Estimated by a model fitted to DFT

Within ML-estimated r2SCAN+rVV10, the tetragonal TaTe4(100)/monoclinic Ta2Te3(20-1) interface is found to have a separation work of 0.28 J m⁻².
Within ML-estimated r2SCAN+rVV10, Fm-3m PtIn2(110) on C2/m TaTe2(20-1) is found to have a separation work of 0.79 J m⁻².
Within ML-estimated r2SCAN+rVV10, the tetragonal CuGaS2(110)/cubic CdSe(110) interface is found to have a separation work of 0.35 J m⁻².
Within ML-estimated r2SCAN+rVV10, the tetragonal CoSn2(101)/hexagonal Ni3N(10-11) interface is found to have a separation work of 3.45 J m⁻².
Within ML-estimated r2SCAN+rVV10, the cubic LaRu2(100)/CsCl-type NdZn(100) interface is found to have a separation work of 3.24 J m⁻².
Within ML-estimated r2SCAN+rVV10, the orthorhombic ScSi(010)/tetragonal Sn(100) interface is found to have a separation work of 1.7 J m⁻².
the interface between Ga(010) and ZrO2(111) (baddeleyite type) was studied in ML-estimated r2SCAN+rVV10 (remark: this method failed a lab check: a work of adhesion's change between two substrates), where its ideal work of separation (W_sep) equals 0.69 J m⁻².
Within ML-estimated r2SCAN+rVV10, the hexagonal AlB2(0001)/hexagonal LiO(11-20) interface (remark: this method failed a lab check: work of separation) is found to have a separation work of 5.29 J m⁻².